Source of all values: a machine-learned model estimating the named method's output, not calculations or measurements. Some random noise has been added.

Modelling Mo at an interstitial site bound to a single N4V defect in diamond-cubic Ge (Fd-3m) with surrogate HSE, one finds that the sequential binding energy (energy with which the preformed neutral cluster holds one further neutral interstitial) is 1.48 eV.
The surrogate HSE data give the binding energy of the added interstitial for diamond cubic Si containing interstitial Pt attached to a vacant site bordered by two C in substitutional positions (remark: all defects neutral) as 4.31 eV.
The surrogate HSE data give the complex binding energy (neutral pair from neutral constituents, isolated defects minus complex) for the (Na_Ge–N_i) defect complex in diamond-cubic Ge as 2.2 eV.
Question: For the Cr_{Ge}–O_{Si} complex in zinc-blende SiGe (an ordered alloy), what is the pairing energy (positive if bound) for neutral pair from neutral constituents in surrogate HSE? Answer: 2.46 eV.
In this work, the interstitial trapping energy (energy before capture minus energy after, neutral charge states throughout) for a single F interstitial bound to the vacancy-centred N4V cluster in diamond-cubic germanium at the surrogate HSE level is 1.2 eV.
Density functional theory with surrogate HSE puts the binding energy (positive if they attract) (between neutral defects) for interstitial B next to interstitial Pd in zinc-blende SiGe (F-43m, an ordered alloy) at 1.51 eV.
Surrogate HSE | one Ru atom in an interstitial position added to a cluster of three Ga substituted next to a vacancy in diamond cubic Si (Fd-3m) | interstitial detachment energy (cost of moving the added interstitial far from the cluster, all species neutral) | 1.8 eV
Note on the Ca_Ge–Sc_Si complex in zinc-blende Si0.5Ge0.5 (F-43m, an ordered alloy): binding energy (positive if they attract) (between neutral defects) with surrogate HSE is about 2.4 eV.
